Surrogate-model predictions (not simulated directly)

We ran ML-hybrid DFT (HSE06) on monoclinic Fe(SeO₃)F (P2₁/c, No. 14) and found that its high-frequency dielectric constant is 3.75. We ran ML-DFT (r2SCAN) on monoclinic Ba₃Cu₂Ga₄ (C2/m, No. 12) and found that its G is 16.5 GPa. We ran ML-r2SCAN+rVV10 on a learned potential's paths on yttrium vacancy (v_{Y}) diffusion in monoclinic La₄Y₂Se₉ (P2/c, No. 13) (ion charge: 3, path: the easiest) and found that its E_mig is 1.60 eV. We ran an ML model of a dielectric-dependent hybrid+SOC on the β-(AlₓIn₁₋ₓ)₂O₃ (x = 0.75)/β-AlGaO₃ heterojunction, (001) orientation, at the in-plane lattice constant of β-Al₀.₂₅In₀.₂₅Ga₁.₅O₃ (remark: this method failed a lab check) and found that its conduction band offset ΔEc (positive if lower in β-Al₁.₅In₀.₅O₃) is 0.02 eV. We ran ML-r2SCAN+rVV10 on monoclinic Sc₄GeS₇ (C2/m, No. 12) and found that its conduction-band effective mass is 0.53 m_0. When monoclinic Sc₆Sb₅As (C2/m, No. 12) is calculated with ML-DFT (r2SCAN), the predicted energy gap is 0.00 eV. When rhombohedral Mg₄CoO₅ (R3̄m, No. 166) is calculated with ML-r2SCANh, the ΔHf is -2.68 eV per atom. We ran ML-RPBE on a tetragonal ZnNi(101) slab (P4/mmm, No. 123) and found that its DFT-RPBE adsorption energy E_ads of Cl is -0.83 eV.